Machine-learning estimates (not calculations)

Q: What does ML-r²SCAN+rVV10 give for rhombohedral Ga2O3(0001) on tetragonal ZnGa2S4(100) (remark: this method failed a lab check)?
A: The ideal work of separation is 0.36 J/m².

Task: estimate the ML-HSE06+SOC result for AlP/Al0.625Ga0.375As0.75Sb0.25 on GaAs(001) (remark: this method failed a lab check).
Answer: valence band offset of the first layer with respect to the second layer -1.05 eV

Task: estimate the ML-r²SCAN+rVV10 result for triclinic BaPa2Bi3As3S15 in P-1.
Answer: estimated band gap 1.55 eV

Task: estimate the ML-r2SCAN meta-GGA result for CdSe in P63mc.
Answer: r2SCAN electronic dielectric constant 6.40

Task: estimate the ML-HSE06 hybrid DFT result for BaCa4Be13Tl2Zn4P6 in P1.
Answer: estimated band gap 0.09 eV

Q: What does ML-r²SCAN+rVV10 give for amorphous Ge0.2As0.1Sb0.05Te0.65 (remark: a learned potential made the glass)?
A: The energy of formation is 0.07 eV atom⁻¹.

Task: estimate the ML-r2SCAN meta-GGA result for Na2Tl5InAs2F16 in P-1.
Answer: CBM effective mass 1.41 mₑ

Task: estimate the ML-HSE06 hybrid DFT result for Na2MgSiS4 in I-4.
Answer: estimated band gap 4.59 eV

Q: What does ML-r²SCAN+rVV10 give for amorphous Al41Ti34Zr16La9 oxide (remark: a learned potential made the glass)?
A: The mass per unit volume is 4.23 g/cm3.

Q: What does ML-r2SCAN meta-GGA give for the (10-10) surface plane of hexagonal La3AuSiS7 in P63?
A: The IP is 5.61 eV.

Task: estimate the ML-HSE06 hybrid DFT result for Al on Hf's site in Ca6HfO8 in Fm-3m (remark: further charges may be stable).
Answer: E(+/0) - E_VBM 0.90 eV

Q: What does ML-r²SCAN+rVV10 give for monoclinic C14H8N4S2 in P21/c?
A: The hole effective mass is 4.6 mₑ.

Task: estimate the ML-r²SCAN+rVV10 result for Tl and Sb on each other's sites in TlMgSbS3 in P21/m (charge: 0).
Answer: ΔE for site exchange of a nearby atom pair 0.49 eV

Q: What does ML-r2SCAN meta-GGA give for rhombohedral Rb2Ca2(CO3)3 in R3 (remark: without LO-TO splitting)?
A: The highest phonon wavenumber at q = 0 (without LO–TO splitting) is 1480 cm^-1.

Task: estimate the ML-r²SCAN with HSE06's shift result for amorphous Al71Li29 oxide (remark: a learned potential made the glass; this method failed a lab check).
Answer: estimated optical gap E_opt from Tauc extrapolation 5.54 eV

Q: What does ML-r2SCAN meta-GGA give for the (112) surface plane of orthorhombic PdPtAl in Pnma?
A: The electron work function is 4.87 eV.